These calculated values have been blurred a little, so none is exact.

Applied to Ca_Al–Si_Al in α-Al2O3, approximate HSE06 hybrid DFT gives the ε(−2/0) − E_v as 7.46 eV.
The approximate PBE0 number for the ε(0/+1) − E_v of Ga_Sn–Sb_Sn in tetragonal rutile SnO2 is about 0.52 eV.
For the ε(+1/+2) − E_v of Hf on Al's site next to a vacancy of Al in α-Al2O3 (R-3c), approximate HSE06 hybrid DFT yields about 0.52 eV.
With approximate PBE0, the ε(−4/−3) − E_v for C on O's site next to Mg on Si's site in alpha-quartz SiO2 (P3221) (remark: C_O–Mg_Si(-3) may not be converged; C_O–Mg_Si(-4) may not be converged) is about 7.88 eV.
The approximate HSE06 hybrid DFT functional places the ε(−2/0) − E_v for Zr_Hf–O_i in ferroelectric orthorhombic HfO2 at about 2.4 eV.
When Sc_Hf–Y_Hf in monoclinic HfZrO4 (Pc, #7, an ordered alloy) (remark: the host may rearrange around Sc_Hf–Y_Hf(+1)) is treated with approximate PBE0, the ε(0/+1) − E_v is 0.54 eV.
With the approximate HSE06 hybrid DFT functional, the ε(−4/−2) − E_v for Si_Hf–V_Hf in hafnon (HfSiO4) (remark: Si_Hf–v_Hf(-4) may not be converged) works out to 1.98 eV.
For V_Ge–H_i in zinc-blende SiGe (F-43m, #216, an ordered alloy) (remark: v_Ge–H_i(-1) can rearrange into a lower defect; v_Ge–H_i(-2) can rearrange into a lower defect), approximate HSE06 hybrid DFT gives the ε(−2/−1) − E_v as 1.3 eV.
For Ca on Al's site next to Y on Al's site in α-Al2O3 (R-3c), we find the approximate r2SCAN meta-GGA ε(+1/+2) − E_v to be about -0.33 eV.
According to approximate r2SCAN meta-GGA, the ε(0/+1) − E_v for O_C–O_C in diamond (C) equals about 1.4 eV.
For N_O–V_O in m-HfO2, approximate r2SCAN meta-GGA gives the ε(+1/+3) − E_v as 0.28 eV.
